Machine-learning estimates, not calculations

{"formula": "Cd(0001)/V-terminated A15-type V3Si(111) stack", "xc": "ML-r²SCAN+rVV10", "remark": "this method has passed no lab check, and failed one on pairs that react", "work of separation [J/m2]": 2.38}
{"formula": "Fm-3m MgO(100) on Pbca PdSe2(001)", "xc": "ML-r²SCAN+rVV10", "work of separation [J/m2]": 0.56}
{"formula": "La(001)/rhombohedral trifluoride-type AlF3(01−12) stack", "xc": "ML-r²SCAN+rVV10", "remark": "this method failed a lab check: a work of adhesion's change between two substrates", "work of separation [J/m2]": 1.01}
{"formula": "Rh(100) [Fm-3m]/MgO2H2(0001) [P-3m1] interface", "xc": "ML-r²SCAN+rVV10", "remark": "this method failed a lab check: work of separation", "work of separation [J/m2]": 0.59}
{"formula": "LaMg(111) [Pm-3m]/Y2C(0001) [R-3m] interface", "xc": "ML-r²SCAN+rVV10", "work of separation [J/m2]": 1.66}
{"formula": "V8N(110) [P42/mnm]/TbHg(110) [Pm-3m] interface", "xc": "ML-r²SCAN+rVV10", "work of separation [J/m2]": 3.13}
{"formula": "YGa2(10-11) [P6/mmm]/VTc(111) [Pm-3m] interface", "xc": "ML-r²SCAN+rVV10", "work of separation [J/m2]": 3.41}
{"formula": "TiSi2(001) [Fddd]/Xe(110) [Fm-3m] interface", "xc": "ML-r²SCAN+rVV10", "remark": "this method failed a lab check: work of separation", "work of separation [J/m2]": 0.25}
{"formula": "I41/amd YSi2(103) on P4/nmm Ta2Se(001)", "xc": "ML-r²SCAN+rVV10", "work of separation [J/m2]": 0.47}
{"formula": "CoSi(111) [P213]/SrF2(111) [Fm-3m] interface", "xc": "ML-r²SCAN+rVV10", "remark": "this method failed a lab check: work of separation", "work of separation [J/m2]": 0.55}
{"formula": "I4/mcm Fe2B(001) on Fddd RuAl2(101)", "xc": "ML-r²SCAN+rVV10", "remark": "this method failed a lab check: work of separation", "work of separation [J/m2]": 4.22}
{"formula": "PbI2(0001) [P63mc]/VS4(11-1) [C2/c] interface", "xc": "ML-r²SCAN+rVV10", "work of separation [J/m2]": 0.23}
{"formula": "GaN(110) [F-43m]/RbCaF3(100) [Pm-3m] interface", "xc": "ML-r²SCAN+rVV10", "work of separation [J/m2]": 1.12}
{"formula": "Pnma IrSi(010) on C2/m Nb6C5(11-1)", "xc": "ML-r²SCAN+rVV10", "work of separation [J/m2]": 3.46}
{"formula": "TaC(100) [Fm-3m]/CaO2H2(0001) [P-3m1] interface", "xc": "ML-r²SCAN+rVV10", "remark": "this method failed a lab check: work of separation", "work of separation [J/m2]": 0.51}
{"formula": "Ga(010) on YF3(001) (β-YF3 structure)", "xc": "ML-r²SCAN+rVV10", "remark": "this method failed a lab check: a work of adhesion's change between two substrates", "work of separation [J/m2]": 0.45}
{"formula": "BaMoO3(111) [Pm-3m]/TiSb2(110) [I4/mcm] interface", "xc": "ML-r²SCAN+rVV10", "work of separation [J/m2]": 2.37}
{"formula": "IrSi(101) [Pnma]/SrAs(10-10) [P-62m] interface", "xc": "ML-r²SCAN+rVV10", "remark": "this method failed a lab check: work of separation", "work of separation [J/m2]": 1.92}
{"formula": "CuAl2(110) [I4/mcm]/Ag2BaSnSe4(010) [I222] interface", "xc": "ML-r²SCAN+rVV10", "remark": "this method failed a lab check: work of separation", "work of separation [J/m2]": 1.05}
{"formula": "ZnRh2O4(110) [Fd-3m]/MgO(100) [Fm-3m] interface", "xc": "ML-r²SCAN+rVV10", "work of separation [J/m2]": 1.33}
{"formula": "NiAl(110) [Pm-3m]/Ba2ZrO4(001) [I4/mmm] interface", "xc": "ML-r²SCAN+rVV10", "remark": "this method failed a lab check: work of separation", "work of separation [J/m2]": 1.26}
{"formula": "KZnF3(100) [Pm-3m]/Rb2CaH4(001) [I4/mmm] interface", "xc": "ML-r²SCAN+rVV10", "work of separation [J/m2]": 0.56}
{"formula": "Nb2C(100) [Pnma]/Cu2CdSiS4(010) [Pmn21] interface", "xc": "ML-r²SCAN+rVV10", "remark": "this method failed a lab check: work of separation", "work of separation [J/m2]": 2.16}
{"formula": "Zr5Si3(10-10) [P63/mcm]/CdZnTe2(100) [P-4m2] [zincblende (110)] interface", "xc": "ML-r²SCAN+rVV10", "remark": "this method failed a lab check: work of separation", "work of separation [J/m2]": 1.88}
{"formula": "BaAg2(121) [Imma]/SnO2(101) [P42/mnm] interface", "xc": "ML-r²SCAN+rVV10", "remark": "this method failed a lab check: work of separation", "work of separation [J/m2]": 1.96}
{"formula": "P63/mmc Be(0001) on I41/a BaWO4(001)", "xc": "ML-r²SCAN+rVV10", "remark": "this method failed a lab check: work of separation", "work of separation [J/m2]": 0.53}
{"formula": "LaH2(111) [Fm-3m]/MgAl2C2(0001) [P-3m1] interface", "xc": "ML-r²SCAN+rVV10", "remark": "this method failed a lab check: work of separation", "work of separation [J/m2]": 0.98}
{"formula": "Sb2Te(0001) [P-3m1]/RbSmS2(0001) [R-3m] interface", "xc": "ML-r²SCAN+rVV10", "remark": "this method failed a lab check: work of separation", "work of separation [J/m2]": 0.24}
{"formula": "WSi2(110) [I4/mmm]/Nb5B6(010) [Cmmm] interface", "xc": "ML-r²SCAN+rVV10", "work of separation [J/m2]": 4.7}
{"formula": "Ti2N(110) [P42/mnm]/RuAl(110) [Pm-3m] interface", "xc": "ML-r²SCAN+rVV10", "work of separation [J/m2]": 4.36}
{"formula": "DyH2(110) [Fm-3m]/Cu3Au(100) [Pm-3m] interface", "xc": "ML-r²SCAN+rVV10", "work of separation [J/m2]": 2.07}
{"formula": "Cr(110)/orthorhombic perovskite-type LaInO3(010) stack", "xc": "ML-r²SCAN+rVV10", "remark": "this method failed a lab check: a work of adhesion's change between two substrates", "work of separation [J/m2]": 3.03}